Estimated by a model fitted to DFT

formula	functional	ideal work of separation [J m-2]
hexagonal GaS(0001) covered by cubic RbCaF3(110)	estimated r2SCAN+rVV10	0.3